# Machine-learning estimates for possibly hypothetical materials

Q: What does ML-r²SCAN give for the neutral v_O defect in triclinic V2CuAg2CaO8 (space group P-1) (O-rich)?
A: The defect formation enthalpy ΔH_f is 3.01 eV.

Q: What does ML-r2SCAN+rVV10 give for a neutral La vacancy in LaMg5Ni2 (space group Immm) (La-rich)?
A: The defect formation enthalpy ΔH_f is 3.15 eV.

Task: estimate the ML-r²SCAN result for a neutral In vacancy in Sc2In7Ga (space group P3) (In-rich).
Answer: defect formation enthalpy ΔH_f 0.16 eV

Q: What does ML-r2SCAN+rVV10 give for the neutral V_S defect in orthorhombic NiSc2S (space group Cmcm) (S-rich)?
A: The defect formation enthalpy ΔH_f is 4.81 eV.

Task: estimate the ML-r²SCAN result for the neutral V_Ge defect in orthorhombic PaGe2 (space group Cmcm) (Ge-rich).
Answer: defect formation enthalpy ΔH_f 1.48 eV

Task: estimate the ML-r²SCAN result for a neutral Te vacancy in NaGeGaTe3 (space group P3m1) (Te-rich).
Answer: defect formation enthalpy ΔH_f 1.20 eV

Q: What does ML-r²SCAN give for the neutral V_N defect in tetragonal CdBa2N2 (space group I4/mmm) (N-rich)?
A: The defect formation enthalpy ΔH_f is 0.57 eV.

Task: estimate the ML-r2SCAN+rVV10 result for the neutral V_Te defect in cubic cobalt ditelluride (space group Pa-3) (Te-rich).
Answer: defect formation enthalpy ΔH_f 1.76 eV

Q: What does ML-r²SCAN give for the neutral V_O defect in hexagonal CeK2Si3O9 (space group P6_3/m) (O-rich)?
A: The defect formation enthalpy ΔH_f is 5.02 eV.

Task: estimate the ML-r²SCAN result for the neutral V_Au defect in monoclinic AuLi4NaO4 (space group C2/m) (Au-rich).
Answer: defect formation enthalpy ΔH_f 3.88 eV

Task: estimate the ML-r²SCAN result for the neutral V_Th defect in tetragonal AlGaAuNiTh (space group P4/nmm) (Th-rich).
Answer: defect formation enthalpy ΔH_f 4.34 eV

Q: What does ML-r²SCAN give for the neutral V_Au defect in tetragonal Au4Pt2La (space group I4/mmm) (Au-rich)?
A: The defect formation enthalpy ΔH_f is 0.57 eV.